# Estimates from a network trained on simulations

We ran ML-r²SCAN on AlP(001) with a Ni3Si overlayer and found that its specific interface energy γ_i is 1.18 J/m².

We ran ML-r²SCAN on SiGe(001) with a Nb3Ga overlayer and found that its specific interface energy γ_i is 0.41 J/m².

When Pd2Ga on AlN(000-1) is calculated with ML-r²SCAN, the specific interface energy γ_i is 2.17 J/m².

We ran ML-r²SCAN on N-terminated diamond(110) with an IrSn2 overlayer and found that its specific interface energy γ_i is 5.07 J/m².

When InAlP2(001) with a Ti5Si3 overlayer is calculated with ML-r²SCAN, the specific interface energy γ_i is 0.12 J/m².

When GaSb(001) with a LaNi3 overlayer is calculated with ML-r²SCAN, the specific interface energy γ_i is -0.88 J/m².

We ran ML-r²SCAN on Si(111) with a Pd5B2 overlayer, with interfacial Y and found that its specific interface energy γ_i is -0.48 J/m².

When Si(111) with a PdSb overlayer, with interfacial Zr is calculated with ML-r²SCAN, the specific interface energy γ_i is 0.13 J/m².

When HfRu on CdS(000-1) is calculated with ML-r²SCAN, the specific interface energy γ_i is 0.26 J/m².

When ZnO(000-1) with a Ni2In3 overlayer is calculated with ML-r²SCAN, the specific interface energy γ_i is 1.12 J/m².

We ran ML-r²SCAN on CdTe(110) with a NiSb overlayer and found that its specific interface energy γ_i is 0.78 J/m².

When AlN(0001) with a LaS overlayer is calculated with ML-r²SCAN, the specific interface energy γ_i is 1.71 J/m².

We ran ML-r²SCAN on CoSi2 on AlP(001) and found that its specific interface energy γ_i is 1.51 J/m².

When CdSe(0001) with a LaS overlayer is calculated with ML-r²SCAN, the specific interface energy γ_i is -0.64 J/m².

When AlGaN2(10-10) with a VPd3 overlayer is calculated with ML-r²SCAN, the specific interface energy γ_i is 1.50 J/m².

When ZnO(0001) with a Rh2Si overlayer is calculated with ML-r²SCAN, the specific interface energy γ_i is 1.02 J/m².

We ran ML-r²SCAN on YIr on CdTe(001) and found that its specific interface energy γ_i is -0.24 J/m².

We ran ML-r²SCAN on Ga2AsSb(110) with an Y5Ge3 overlayer and found that its specific interface energy γ_i is -0.68 J/m².

We ran ML-r²SCAN on AlGaSb2(001) with a HfW2 overlayer and found that its specific interface energy γ_i is 0.82 J/m².

We ran ML-r²SCAN on Si(110) with a Mg2La overlayer and found that its specific interface energy γ_i is -0.20 J/m².

We ran ML-r²SCAN on Si(110) with a Cr2AlC overlayer, with interfacial Ga and found that its specific interface energy γ_i is 0.97 J/m².

When BeTe(110) with a Sc3RuC4 overlayer is calculated with ML-r²SCAN, the specific interface energy γ_i is -0.18 J/m².

We ran ML-r²SCAN on β-Ga2O3(100) with a ScSi overlayer and found that its specific interface energy γ_i is -4.08 J/m².

When Ta2C on Cd2SeTe(001) is calculated with ML-r²SCAN, the specific interface energy γ_i is 0.97 J/m².